Estimates, from a fitted model

For each compound: ML-estimated Debye temperature [K]; ML-estimated bulk modulus [GPa]; ML-estimated highest zone-center phonon frequency [cm^-1]; ML-estimated Young's modulus [GPa]
Rh0.1Ru0.9Te1.96 (#205): 311, 120, 251, 180
PV2Mo: 556, 230, 454, 330
Li4GaAgS4: 335, 43.8, 456, 57
Ag2BaS2Se2Sn: 172, 35.3, 329, 39
YSiTe3: 174, 26.4, 499, 37
Mo0.45W0.55B2: 659, 314, 897, 500
Nd4RhAu: 164, 57, 162, 48
Zn2Ag2Se: 207, 71, 205, 60
Ti0.1Zr0.9: 264, 91, 188, 100
YGa3: 278, 73, 217, 100
GeAs4: 249, 38.0, 286, 61
PtSb0.2Sn1.8: 207, 114, 175, 100
S(NO4)2: 241, 11.8, 2042, 18
Cs3Dy2Cl9: 166, 17.9, 281, 24
Ni2.75Rh1.25: 444, 209, 262, 240
CO4: 239, 7.8, 1874, 15
Y2AsBiO6: 332, 91, 750, 100
ErNi10As3: 346, 170, 316, 160
CaSn2Pd0.85Pt0.15: 230, 69, 210, 74
Au3NiTe4: 153, 46.3, 186, 48
Mo3.16Re1.84Si3: 388, 259, 477, 320
CuTe2Rh2: 235, 105, 235, 100
NaGe6N3: 387, 75, 633, 110
Na2Te3W3O16: 294, 52, 983, 74
ZnNi2Te4: 215, 66, 222, 66
ZrFe2Au: 303, 156, 236, 170
CsCrSe2: 216, 43.7, 258, 62
Ba5Bi3O12: 285, 88, 609, 100
Ta4H5SeN2: 313, 94, 2029, 130
Hf2AlCo: 306, 135, 314, 170
CaLaCuSbAs2: 257, 63, 231, 90
CoB2: 801, 255, 888, 340